## US2Cl2 (P-1)
ML-r²SCAN+rVV10 results
electron DOS effective mass: 14.8 m_0

## TiAt2Cl (Amm2)
ML-r²SCAN+U+rVV10 results
electron DOS effective mass: 6.6 m_0

## ordered ScInTe₁.₅S₁.₅ (P1̄)
ML-r²SCAN+rVV10 results
electron DOS effective mass: 2.27 m_0

## Rb3ReI2Cl6 (C2/m)
ML-r²SCAN+U results
electron DOS effective mass: 5.0 m_0

## C₁₀H₁₂N₄O₃ (P2₁)
ML-r²SCAN+rVV10 results
electron DOS effective mass: 8.1 m_0

## Mg4Sc3S3Br5Cl6 (P-1)
ML-r²SCAN+rVV10 results
electron DOS effective mass: 5.9 m_0

## ScNb₃(IO₄)₆ (R3)
ML-r2SCAN meta-GGA results
electron DOS effective mass: 4.0 m_0

## C₁₀H₆AgGe₃S (P1̄)
ML-r²SCAN+rVV10 results
electron DOS effective mass: 2.60 m_0